Machine-learning estimates, not calculations

Mg(0001) on TiSi2(111) (C49 structure)
functional: ML-estimated r²SCAN+rVV10
remark: this method has passed no lab check, and failed one on pairs that react
work of separation: 1.64 J/m²

P63/mmc Zr3Al3C5(0001) on Pm-3m Ni3Ge(111)
functional: ML-estimated r²SCAN+rVV10
work of separation: 3.31 J/m²